Estimates for ideal, clean interfaces

a tetragonal Nb5Te4(110)/cubic LiGa(111) junction was studied in ML-r²SCAN+rVV10, where its interface separation energy equals 0.62 J/m2.
Within ML-r²SCAN+rVV10, a Ta(110)/OsO2(101) stack (remark: this method has passed no lab check, and failed one on pairs that react) is found to have a work of interfacial separation per unit area of 4.96 J/m2.
a tetragonal W2B(001)/tetragonal Ba4As2O(001) junction was studied in ML-r²SCAN+rVV10 (remark: this method failed a lab check: work of separation), where its interface separation energy equals 1.7 J/m2.
P42/mnm Ti2N(110) on P-62m NaO(0001) was studied in ML-r²SCAN+rVV10 (remark: this method failed a lab check: work of separation), where its interface separation energy equals 2.49 J/m2.